Estimates from a network trained on simulations for materials that may not exist (not simulated directly):

With ML-r2SCAN+rVV10 with HSE06 band edges, we obtain for Fm-3m AgCl(100) on I-42d CuAlS2(101) a valence band offset of AgCl with respect to CuAlS2 of -0.81 eV.
Calculations on amorphous Se31La28Te23S18 with ML-r2SCAN+rVV10 (remark: a learned potential made the glass) yield a Young's modulus of 36.1 GPa.
Calculations on Ti4HfS6 (130) (space group Cmcm, No. 63) with ML-DFT-PBEsol yield a γ_surf of 0.95 J/m2.
With ML-r2SCAN+rVV10, we obtain for Mg3Ag6Br4Cl8 (space group P4122) a shear modulus of 10.5 GPa.
With ML-r2SCAN, with HSE06's ε∞, we obtain for CrScTeO6 (space group P-31c, No. 163) a static dielectric constant ε0 of 13.4.
With ML-r2SCAN+rVV10, we obtain for Ga2CdSiAs4 (space group I-42m, No. 121) a predicted band gap Eg of 0.91 eV.
Calculations on the a-SiO2/a-HfO2 heterostructure with a ternary oxide interlayer of 50 cation% Ga and 50 cation% Li with ML-DFT (r2SCAN) (remark: a learned potential made the glass; this method failed a lab check; the HfO2 is largely crystalline) yield a threshold voltage shift of -0.529 V.
Calculations on Zn5Sr5Te6O4 (space group Pca21, No. 29) (calculated at 300 K) with ML-r2SCAN+rVV10 yield a phonon thermal conductivity of the isotopically pure crystal of 1.56 W/(m K).
Calculations on amorphous Y47Ta40Al13 oxide with ML-r2SCAN with HSE06's shift (remark: a learned potential made the glass; this method failed a lab check) yield a predicted Tauc gap of 5.04 eV.
With ML-r2SCAN+rVV10 with HSE06 band edges, we obtain for SiO2(100) [P41212] covered by tetragonal TaAs(001), coincidence cell 3 (remark: this method failed a lab check) a Schottky barrier to the conduction band of 2.82 eV.
With ML-r2SCAN+rVV10 with HSE06 band edges, we obtain for monoclinic Ta2O5(100) covered by orthorhombic BiTi8O7(010) (remark: this method failed a lab check) a Schottky barrier to the conduction band of 0.42 eV.
With ML-DD-RSH-CAM, we obtain for nitrogen substituting for oxygen (N_{O}) in yttrium oxide fluoride (YOF) (space group R-3m, No. 166) (remark: further charges may be stable) a (0/-) charge transition level above the VBM of 3.83 eV.
With ML-DFT (r2SCAN), we obtain for Co on AlGaN2(10-10) an areal energy density of the interface of 3.07 J/m2.
With ML-DFT (r2SCAN), we obtain for Te0.67Al0.21Sc0.12O1.835 glass (remark: a learned potential made the glass) an E_form of -1.96 eV atom⁻¹.
With ML-r2SCAN+rVV10, we obtain for Pb2Cl3F (10-1) (space group C2/m, No. 12) an IP of 7.21 eV.
With ML-DFT (r2SCAN), we obtain for In2Li2GeSe6 (space group Fdd2, No. 43) (remark: without LO-TO splitting) a highest optical phonon frequency at Γ of 329 1/cm.
With ML-DFT (r2SCAN), we obtain for GaNiGe4Ru2 (space group P4/mmm) a shear modulus of 49.0 GPa.
Calculations on Bi2Zr3S (103) (space group Immm, No. 71) with ML-DFT (r2SCAN) yield an electron work function of 3.83 eV.
Calculations on Pd2Ga2O7 (space group Fd-3m) with ML-DFT (r2SCAN) yield a me* of 1.33 m₀.
Calculations on Zr2RbK3Br6Cl2F4 (space group P21/m, No. 11) with ML-r2SCAN+rVV10 yield an effective mass of holes of 3.8 m₀.
Calculations on Na2O glass with ML-r2SCAN+rVV10 (remark: a learned potential made the glass) yield a density of 2.83 g/cm³.
With ML-r2SCAN with HSE06's shift, we obtain for Ge6S53Se10Zn31 glass (remark: a learned potential made the glass; this method failed a lab check) a predicted Tauc gap of 2.43 eV.
Calculations on Ba3Te3PtBr9 (space group P21/m) with ML-r2SCAN+rVV10 yield an E_f of -1.52 eV atom⁻¹.
With ML-DFT (r2SCAN), we obtain for CuZn3Mg2Ge3O12 (space group P1, No. 1) an E_f of -1.90 eV atom⁻¹.
With ML-DFT (r2SCAN), we obtain for MgP6Cu2 (space group P42/mnm, No. 136) an incompressibility of 83 GPa.
Calculations on magnesium ditantalate (MgTa2O6) (space group C2/c, No. 15) with ML-DFT (r2SCAN) yield an effective mass of holes of 2.51 m₀.
Calculations on Sn0.69Nb0.2Ge0.11O2.1 glass with ML-r2SCAN+rVV10 (remark: a learned potential made the glass) yield a density of 5.91 g/cm³.
With ML-DFT (r2SCAN), we obtain for Nd2NaHO3 (space group Immm, No. 71) (remark: 4f levels left out) a predicted band gap Eg of 2.63 eV.
With ML-r2SCAN+rVV10, we obtain for bilayer GeAs2 (remark: this method failed a lab check) an interlayer separation energy of 0.319 J/m2.
With ML-DFT (r2SCAN), we obtain for the ScAs/BP(001) interface an areal energy density of the interface of 1.36 J/m2.
With ML-r2SCAN+rVV10, we obtain for amorphous Sn67Si14Zn10In9 oxide (remark: a learned potential made the glass) a Young's modulus of 113 GPa.
Calculations on Rb4As2Se5 (space group Cm, No. 8) with ML-r2SCAN+rVV10 yield an E_f of -0.92 eV atom⁻¹.